Compound & Space group & Case & Theory & Remark & Result \\
\hline
Cs$_2$Y$_2$ZnSiAu$_2$Se$_8$ & #121 & (102) surface & ML-RPBE & - & adsorption energy of atomic oxygen at the GGA-RPBE level 0.58 eV \\
CaFe$_3$Zr$_4$O$_{12}$ & #204 & neutral Zr-site vacancy, Zr-rich chemical potentials & ML-r2SCAN+U & - & defect formation enthalpy ΔH$_f$ 8.77 eV \\
cubic ZrMo$_2$O$_8$ & #198 & O-site vacancy & ML-DD-RSH-CAM & further charges may be stable & trap level E$_t$ − E$_v$ (1+/0) 5.61 eV \\
ZrIr$_2$In$_7$ & #139 & - & ML-DFT-r2SCAN & - & compression modulus 102 GPa \\
interface of BaTiO$_3$ with Bi$_{0.5}$La$_{0.5}$InO$_3$ on La$_{0.5}$Y$_{0.5}$Ga$_{0.5}$Sc$_{0.5}$O$_3$(001) & - & - & an ML model of a dielectric-dependent hybrid with spin–orbit coupling & this method failed a lab check & CBM of La$_{0.5}$Bi$_{0.5}$InO$_3$ relative to BaTiO$_3$ 1.40 eV \\
Sr2LaTl2In2Br11 & P-31c & - & ML-r2SCAN+rVV10 & - & average electron effective mass 9.6 m0 \\
glassy Si$_{25}$Y$_{7.5}$Sr$_{3.2}$O$_{64.3}$ & - & - & an ML model of a learned potential & - & density 3.05 g/cm3 \\
YNi$_2$Cu$_3$ & #191 & - & ML-DFT-r2SCAN & - & modulus of rigidity 62 GPa \\
Sr2SnO6 & Pbcn & (110) surface & ML-RPBE & - & adsorption energy of atomic hydrogen at the GGA-RPBE level -0.80 eV \\
CaAu$_2$Zn$_4$ & #136 & - & ML-DFT-r2SCAN & - & modulus of rigidity 22.2 GPa \\
ZnBi2O6 & P-31m & - & ML-G0W0 with spin-orbit coupling & - & predicted VBM–CBM gap 1.28 eV \\
Ca2PdZn7 & P-4m2 & - & ML-DFT-r2SCAN & - & ΔE$_f$ -0.32 eV atom⁻¹ \\
Y$_{10}$Si$_2$Ge$_3$S$_5$ & #1 & - & ML-DFT-r2SCAN & - & modulus of rigidity 53 GPa \\
SbAs & Pbam & - & ML-r2SCAN+rVV10 & - & compression modulus 27.2 GPa \\
interface of Ga$_{0.0625}$Al$_{0.9375}$P with In$_{0.3125}$Al$_{0.6875}$P$_{0.875}$Sb$_{0.125}$ on GaAs(110) & - & - & ML-HSE06 with spin–orbit coupling & this method failed a lab check & CBM of In$_{0.3125}$Al$_{0.6875}$P$_{0.875}$Sb$_{0.125}$ relative to Al$_{0.9375}$Ga$_{0.0625}$P 0.18 eV \\
I41/amd Mo2N(100) on R-3m GeSb2Te4(0001) & - & - & ML-r2SCAN+rVV10 with HSE06 band edges & this method failed a lab check & E$_c$ − E$_F$ at the interface -0.10 eV \\
glassy germanium-tellurium-selenium (4 at.% Ge, 27 at.% Te and 69 at.% Se) & - & - & ML-DFT-r2SCAN & a learned potential made the glass & static relative permittivity ε$_r$ 15.8 \\
a-SiO$_2$/a-HfO$_2$ heterostructure with a ternary oxide interlayer of 75 cation% Cs and 25 cation% Dy & - & - & ML-DFT-r2SCAN & a learned potential made the glass; this method failed a lab check; the HfO2 is largely crystalline & threshold voltage shift ΔV$_{th}$ -1.769 V \\
rhombohedral DyOF & - & Dy self-interstitial & ML-r2SCAN with HSE06 band edges & further charges may be stable; 4f levels left out & trap level E$_t$ − E$_v$ (1+/0) 5.53 eV \\
glassy germanium-antimony-tellurium-selenium (6 at.% Ge, 18 at.% Sb, 23 at.% Te and 53 at.% Se) & - & - & ML-DFT-HSE06 & a learned potential made the glass & predicted band gap excluding tail states 1.53 eV \\
BaZn$_3$O$_4$ & #164 & - & ML-DFT-HSE06 & - & predicted VBM–CBM gap 2.66 eV \\
LiSrP & #62 & - & ML-DFT-HSE06 & - & electronic dielectric constant 6.87 \\
NaErP$_2$S$_6$ & #2 & - & ML-DFT-r2SCAN & - & valence-band hole effective mass 1.87 m0 \\
Ru$_3$Ga on an a-SiO$_2$ substrate & - & - & ML-DFT-r2SCAN & a learned potential made the glass; this method failed a lab check & effective work function 4.44 eV \\
YAu/In$_2$AsP (001) metal-semiconductor junction & - & - & ML-r2SCAN with HSE06 band edges & this method failed a lab check & E$_c$ − E$_F$ at the interface -0.35 eV \\
amorphous Li58B42 & - & - & ML-DFT-r2SCAN & a learned potential made the glass & formation energy per atom (E$_{form}$) -0.19 eV atom⁻¹ \\
interface of AlSb$_{0.6875}$As$_{0.3125}$ with In$_{0.3125}$Al$_{0.6875}$As$_{0.4375}$Sb$_{0.5625}$ on In$_{0.875}$Al$_{0.125}$P(001) & - & - & ML-HSE06 with spin–orbit coupling & this method failed a lab check & VBM of AlAs$_{0.3125}$Sb$_{0.6875}$ relative to In$_{0.3125}$Al$_{0.6875}$As$_{0.4375}$Sb$_{0.5625}$ -0.11 eV \\
Sr$_2$ZnTe$_3$ & #9 & (010) surface & ML-r2SCAN+rVV10 & - & surface formation energy 0.47 J m-2 \\
C₉H₁₁CdClN₆O & P1̄ & - & ML-DFT-HSE06 & - & predicted VBM–CBM gap 4.42 eV \\
Ta$_5$Be$_2$As & #140 & (411) surface & ML-DFT-r2SCAN & - & surface formation energy 2.74 J m-2 \\
Ba4SnSe2S3 & Imm2 & neutral Se vacancy, Se-rich & ML-DFT-r2SCAN & - & defect formation enthalpy ΔH$_f$ 4.00 eV \\
XeIO$_3$F & #14 & - & ML-r2SCAN+rVV10 & - & valence-band hole effective mass 3.4 m0 \\